Crystal & Symmetry & Theory & Intrinsic resistivity at 300 K [micro-ohm cm] \\
\hline
Fe2Se & P-3m1 & ML-PBEsol & 48 \\
NdMnSi & P4/nmm & ML-PBEsol & 136 \\
Sc$_3$Mg$_4$Au & Immm, orthorhombic & ML-r²SCAN & 39.3 \\
Na$_2$CaPd$_2$ & P4$_2$/mnm, tetragonal & ML-r²SCAN & 15.0 \\
ScHf$_2$B$_2$ & P4/mbm, tetragonal & ML-r²SCAN & 43.1 \\
NaCa$_2$Rb$_2$Ba$_2$F & Imm2, orthorhombic & ML-PBEsol & 36.9 \\
MgNb9Al2Zn4In2 & P-6m2 & ML-r²SCAN & 74 \\
Ba$_2$AuIn$_5$ & Cmcm, orthorhombic & ML-r²SCAN & 69 \\
Zr$_4$Ga$_2$S & C2/m, monoclinic & ML-r²SCAN & 53 \\
Sc$_3$ZrSi$_4$ & Pm$\bar{3}$m, cubic & ML-PBEsol & 22.5 \\
Ti$_5$Sn$_3$B & P6$_3$/mcm, hexagonal & ML-r²SCAN & 61 \\
Ti2BiO & Cmmm & ML-r²SCAN & 43.4 \\
Sc12B12PdS4 & R3m & ML-PBEsol & 47 \\
Zr$_3$Ti$_2$In$_3$Fe$_{13}$Tc & R$\bar{3}$m, rhombohedral & ML-r²SCAN & 63 \\
ZrFe$_4$Cu & P$\bar{3}$, trigonal & ML-PBEsol & 35.8 \\
Y$_3$AlCrFe$_6$Si$_4$C & Pbcm, orthorhombic & ML-r²SCAN & 111 \\
Ti$_7$Cd$_3$C$_4$ & R$\bar{3}$m, rhombohedral & ML-r²SCAN & 23.5 \\
ThGa3Ge2P3 & C2 & ML-r²SCAN & 51 \\
NdTlPt & P$\bar{6}$2m, hexagonal & ML-r²SCAN & 59 \\
Ba$_2$PdAuSb$_2$ & I4$_1$/amd, tetragonal & ML-PBEsol + SOC & 46.4 \\
Ca$_4$La$_6$Cd$_3$Ag & R3m, rhombohedral & ML-r²SCAN & 161 \\
Mg$_{19}$V$_{12}$Ir$_2$Pt$_4$Rh$_{15}$ & P$\bar{6}$, hexagonal & ML-r²SCAN & 62 \\
BaAl$_2$Si$_2$ & I4/mmm, tetragonal & ML-r²SCAN & 40.8 \\
IrHo & P6$_3$/mmc, hexagonal & ML-r²SCAN & 23.0 \\
CrRh$_2$B$_2$Si & I4/mmm, tetragonal & ML-r²SCAN & 24.5 \\
FeVC2 & R-3m & ML-PBEsol & 30.8 \\
Ti$_2$PtB$_3$ & Pmm2, orthorhombic & ML-r²SCAN & 24.6 \\
EuMo$_6$Se$_8$ & R$\bar{3}$, rhombohedral & ML-r²SCAN & 254 \\
LaYbYLuAl$_2$ & P$\bar{6}$2m, hexagonal & ML-r²SCAN & 93 \\
MoIr3 & Pm-3m & ML-PBEsol + SOC & 12.3 \\
Mg$_6$Si$_2$N & Fm$\bar{3}$m, cubic & ML-r²SCAN & 46.0 \\
Ti2Se & P21/m & ML-r²SCAN & 141 \\